LaMg₅Sb₉Se₉S₁₁ (P1) by ML-r2SCAN+rVV10 => effective mass of holes 1.78 m₀
Ga₅Cr₃O₁₂ (P2₁/m) by ML-r2SCAN+U => effective mass of holes 9.8 m₀
Mg₂GaF₇ (P4₂/mnm) by ML-r2SCAN => effective mass of holes 7.9 m₀
C₄H₈Br₄SZr (P1̄) by ML-r2SCAN+rVV10 => effective mass of holes 5.5 m₀
Tl₂BaSnSe₄ (I4̄2m) by ML-r2SCAN+rVV10 => effective mass of holes 0.47 m₀
La₃BiO₄Cl₄ (Amm2) by ML-r2SCAN => effective mass of holes 2.63 m₀
Tl3Cu3Ta2Te8 (C2) by ML-r2SCAN+rVV10 => effective mass of holes 1.03 m₀
C₇H₁₄TiN₄Ge₂ (P2₁) by ML-r2SCAN+rVV10 => effective mass of holes 5.1 m₀